Output of a DFT surrogate for real and hypothetical materials (not simulated directly).

formula	symmetry	case	theory	heat-capacity-weighted anharmonic phonon linewidth as a percentage of frequency
Ba₃Se₅Si	I4/mcm, #140	calculated at 300 K	ML-r2SCAN+rVV10	3.92
H₄HgRb₂	Fddd, #70	calculated at 300 K	ML-r2SCAN meta-GGA	7.90
Ba₂CeO₄	Pbam, #55	calculated at 300 K	ML-r2SCAN meta-GGA	3.34
strontium orthogermanate	P2₁/c, #14	calculated at 300 K	ML-r2SCAN meta-GGA	3.40
Al₇Ga₂Sc₇Se₂₄	C2/m, #12	calculated at 300 K	ML-r2SCAN meta-GGA	1.56
BaCaMnS3	Pnma	at 300 K	ML-r2SCAN+rVV10	1.96
Ca₃CdK₆S₁₃Sn₆	R3, #146	calculated at 300 K	ML-r2SCAN+rVV10	4.61
AlN₃SiSr	P2₁, #4	calculated at 300 K	ML-r2SCAN meta-GGA	0.84
Eu₈La₇LuO₂₄	C2/m, #12	calculated at 300 K	ML-r2SCAN meta-GGA	2.55
C₂H₅N₄Cl	P2₁, #4	calculated at 300 K	ML-r2SCAN+rVV10	4.96
Na4LiTbCo2Se6	I-4	at 300 K	ML-r2SCAN meta-GGA	4.29
Ba3Se2O9	R-3c	at 300 K	ML-r2SCAN meta-GGA	4.12
Ag₂Ga₂Mg₃Se₈Zn	I-4, #82	calculated at 300 K	ML-r2SCAN meta-GGA	2.27
O₆PbSi₂Sn	Cmcm, #63	calculated at 300 K	ML-r2SCAN meta-GGA	3.58
NaScSb2O7	C2	at 300 K	ML-r2SCAN meta-GGA	4.08
Mg₂O₈Th₃	C2/c, #15	calculated at 300 K	ML-r2SCAN meta-GGA	3.71
BeIn₂NaP₃Ra	P1, #1	calculated at 300 K	ML-r2SCAN meta-GGA	2.48
FFeS	P2₁/c, #14	calculated at 300 K	ML-r2SCAN meta-GGA	3.12
BaLa₂PdPt₂Te₃	Pm, #6	calculated at 300 K	ML-r2SCAN+rVV10	4.18
Mg₃O₁₃P₄	P-1, #2	calculated at 300 K	ML-r2SCAN meta-GGA	2.10
TiPdSnO6	P-31c	at 300 K	ML-r2SCAN+U	1.18
As₂CuO₇Sr	P2₁/c, #14	calculated at 300 K	ML-r2SCAN meta-GGA	2.21
As₄Mg₃Zn₃	Cm, #8	calculated at 300 K	ML-r2SCAN+rVV10	4.57
K₂MgMn₂Se₄	C2/m, #12	calculated at 300 K	ML-r2SCAN+rVV10	4.75